Surrogate-model predictions

| Compound | Space group | System | Functional | Result |
|---|---|---|---|---|
| zinc blende GaAs | F$\bar{4}$3m | chlorine–vacancy defect pair (Cl$_{\mathrm{i}}$–V$_{\mathrm{Ga}}$) | estimated HSE06 hybrid DFT | pair binding energy (energy released on pairing) for E$_{F}$ = E$_{v}$ + E$_{g}$/2 2.06 eV |
| diamond-cubic Ge | Fd-3m | S on Ge's site next to interstitial O | ML-HSE06 hybrid DFT | pair binding energy (energy released on pairing) for S$_{\mathrm{Ge}}^{0}$ + O$_{\mathrm{i}}^{0}$ -> (S$_{\mathrm{Ge}}$-O$_{\mathrm{i}}$)$^{0}$ 0.62 eV |
| 2H-WSe$_{2}$ | - | potassium–germanium defect pair (KW–GeW) | estimated HSE06 hybrid DFT | pair binding energy (energy released on pairing) for neutral pair from neutral constituents 1.02 eV |
| c-In$_{2}$O$_{3}$ | - | tungsten–boron defect pair (WIn–BIn) | estimated HSE06 hybrid DFT | pair binding energy (energy released on pairing) for B$_{\mathrm{In}}^{0}$ + W$_{\mathrm{In}}^{3+}$ -> (B$_{\mathrm{In}}$-W$_{\mathrm{In}}$)$^{3+}$ 0.6 eV |